Machine-learning estimates, not calculations

crystal & symmetry & system & functional & remark & result \\
\hline
rhombohedral lanthanum aluminate & - & Sr at the La position next to W at the Al position (SrLa–WAl) & ML-hybrid DFT (HSE06) & shallow levels aren't counted & charge-state transition level (+/0) under the CBM 1.73 eV \\
monoclinic HfO2 & P21/c & Al on Hf's site next to Be on Hf's site & surrogate hybrid DFT (HSE06) & - & E$_{bind}$ (positive means attraction) for ($\mathrm{Al_{Hf}}$-$\mathrm{Be_{Hf}}$)[0] formed from $\mathrm{Al_{Hf}}$[0] + $\mathrm{Be_{Hf}}$[0] 1.5 eV \\
θ-Al2O3 & C2/m & B on Al's site next to F on O's site & ML-predicted hybrid DFT (HSE06) & shallow levels aren't counted & charge-state transition level (+/-) referenced to the VBM 5.89 eV \\
cubic gallium arsenide & - & Al at the Ga position next to Sr at the Ga position (AlGa–SrGa) & ML-hybrid DFT (HSE06) & - & E$_{bind}$ (positive means attraction) for neutral pair from neutral constituents 0.12 eV \\
cubic diamond (carbon) & - & substitutional Mg next to a Cr interstitial defect ($\mathrm{Mg_{C}}$–$\mathrm{Cr_{i}}$) & estimated hybrid DFT (HSE06) & shallow levels aren't counted & charge-state transition level (+/0) referenced to the VBM 2.02 eV \\
zinc-blende Si$_{0.5}$Ge$_{0.5}$ & F$\bar{4}$3m & Cr interstitial defect next to a Na interstitial defect ($\mathrm{Cr_{i}}$–$\mathrm{Na_{i}}$), an ordered alloy & ML-predicted hybrid DFT (HSE06) & - & E$_{bind}$ (positive means attraction) for neutral pair from neutral constituents 0.34 eV \\
CdTe & F-43m & W migration by the interstitial mechanism, zinc-blende, charge 0 & ML-predicted DFT (r2SCAN) & - & migration barrier 0.92 eV \\
bixbyite scandium oxide & - & vacancy-mediated F diffusion on the O sublattice, q=+3 & estimated DFT (r2SCAN) & - & migration barrier 1.1 eV \\